# Output of a DFT surrogate for real and hypothetical materials

formula & space group & system & functional & frequency at 90% cumulative lattice thermal conductivity [cm⁻¹] \\
\hline
Au1 Cs2 I5 & I4mm & at a temperature of 300 K & ML-r²SCAN+rVV10 & 56.8 \\